Compound, Functional, Remark, Work of separation [J/m²]
Fe(110)/Sb2O3(100) (valentinite type), ML-r2SCAN+rVV10, this method failed a lab check, 0.9
Al(001)/Al-terminated Ti2AlN(0001) (211 MAX type), ML-r2SCAN+rVV10, this method failed a lab check, 2.3
Ag(111)/GeO2(0001) (quartz structure), ML-r2SCAN+rVV10, this method failed a lab check, 0.4
CoAl(110)/KBr(001) (rock salt type), ML-r2SCAN+rVV10, this method failed a lab check, 0.3
Cu3Au(111) on Al2SiO5(101) (andalusite structure), ML-r2SCAN+rVV10, this method failed a lab check, 0.7
Sb(0001)/Zr-terminated SrZrO3(101) (orthorhombic perovskite type), ML-r2SCAN+rVV10, this method failed a lab check, 0.4
Na(110)/HfN(110) (rock salt type), ML-r2SCAN+rVV10, this method failed a lab check, 1.6
RuAl(110)/LaScO3(001) (orthorhombic perovskite type), ML-r2SCAN+rVV10, this method failed a lab check, 1.7
Cr(110)/Ru-terminated RuSi(111) (caesium chloride type), ML-r2SCAN+rVV10, this method failed a lab check, 3.9
CuAu(101) on CaCO3(10−14) (calcite structure), ML-r2SCAN+rVV10, this method failed a lab check, 0.6
Ir(111)/NbN(001) (rock salt type), ML-r2SCAN+rVV10, this method failed a lab check, 3.6
CuPd(110) on ScN(001) (rock salt structure), ML-r2SCAN+rVV10, this method failed a lab check, 1.9
Sb(0001)/LaOCl(001) (matlockite type), ML-r2SCAN+rVV10, this method failed a lab check, 0.2
Ca(111)/Ca-terminated CaSnO3(010) (orthorhombic perovskite type), ML-r2SCAN+rVV10, this method failed a lab check, 1.4
Pt(111) on NiSi(210) (MnP structure), ML-r2SCAN+rVV10, this method failed a lab check, 4.1
Rh(001)/Nb-terminated Nb2AlC(0001) (211 MAX type), ML-r2SCAN+rVV10, this method failed a lab check, 6.3